Y₂MnSn₆ (Amm2, #38) | ML-DFT (r2SCAN) | cohesion energy: 3.8 eV per atom
Ir₇CrV₈O₂₈ (P1, #1) | ML-DFT (r2SCAN) | cohesion energy: 5.8 eV per atom